# Surrogate-model predictions (not first-principles results)

an ML model of a dielectric-dependent hybrid with spin–orbit coupling run on interface of β-Al₁.₅Ga₀.₅O₃ with β-Al₀.₂₅In₀.₅Ga₁.₂₅O₃ grown on β-Ga₂O₃(001) (remark: this method failed a lab check) finished: valence band offset ΔEv (positive if lower in β-Al₀.₂₅In₀.₅Ga₁.₂₅O₃) = -0.5 eV
ML-hybrid DFT (HSE06) run on tetragonal ordered Sr₀.₅Ca₀.₅ZnF₄ (I4̄), F vacancy (remark: further charges may be stable) finished: donor level (+1/0) above Ev = 6.1 eV